Crystal & Space group & Method & Bulk resistivity at room temperature [μΩ-cm] \\
\hline
OsRb2K16Se2Br3 & P-4m2 & ML-DFT (PBEsol) & 17.0 \\
V2WC & C2/m & ML-r2SCAN meta-GGA & 23.5 \\
Cu3Ga2Mg6Hf3Si4 & P4/mmm & ML-r2SCAN meta-GGA & 17.3 \\
Ba6Ca3AgSn6Pd2 & P-3m1 & ML-r2SCAN meta-GGA & 124 \\
Rh5GeBi3 & I4 & ML-PBEsol + spin-orbit coupling & 59 \\
Pd3Ni & Cmmm & ML-DFT (PBEsol) & 4.11 \\
Pd7La3Sb4 & C2/m & ML-r2SCAN meta-GGA & 106 \\
IrFe2Tb2 & Immm & ML-r2SCAN meta-GGA & 61 \\
AlNb2ZrB2 & P63/mmc & ML-r2SCAN meta-GGA & 21.3 \\
CoGe & P-62m & ML-DFT (PBEsol) & 8.3 \\
RuMgSb & F-43m & ML-r2SCAN meta-GGA & 22.6 \\
Bi2TiV4 & Cmcm & ML-r2SCAN meta-GGA & 160 \\
CuPt4Ni5 & C2/m & ML-r2SCAN meta-GGA & 6.6 \\
Mg2ZrNp & Amm2 & ML-r2SCAN meta-GGA & 104 \\
HfV6Sn & P4/mmm & ML-r2SCAN meta-GGA & 114 \\
Sr3Si5 & C2/m & ML-PBEsol + spin-orbit coupling & 83 \\
Cu12Ge2Te9Se6 & P4/mmm & ML-r2SCAN meta-GGA & 66 \\
Ag2ThSi2 & I4/mmm & ML-DFT (PBEsol) & 21.1 \\
Ga2Al4RhLa & P4/mmm & ML-r2SCAN meta-GGA & 18.9 \\
Cd6Ti10Sc7N15 & P-3m1 & ML-r2SCAN meta-GGA & 33.3 \\
Ca6In9Sn3Te4Pd2 & Fmmm & ML-DFT (PBEsol) & 52 \\
Pd3ZnAl11Sr5 & Pm & ML-r2SCAN meta-GGA & 35.2 \\
Nb4Si3 & Pnma & ML-r2SCAN meta-GGA & 72 \\
GaPdNb & P63/mmc & ML-r2SCAN meta-GGA & 28.0 \\
Ho5Li3S8 & R-3m & ML-PBEsol + spin-orbit coupling & 26.0 \\
VTaHfN & P4/nmm & ML-DFT (PBEsol) & 32.3 \\
Y3BeB5 & P-62m & ML-DFT (PBEsol) & 20.0 \\
Y12Fe2In3 & I4/mmm & ML-r2SCAN meta-GGA & 159 \\
Th2Ge3Si & Pmma & ML-DFT (PBEsol) & 36.2 \\
Ca2Ir2Cu & Immm & ML-r2SCAN meta-GGA & 10.2 \\
SrNa8Ba3Te4 & C2 & ML-DFT (PBEsol) & 42.1 \\
PbNi3N & Pm-3m & ML-r2SCAN meta-GGA & 37.1 \\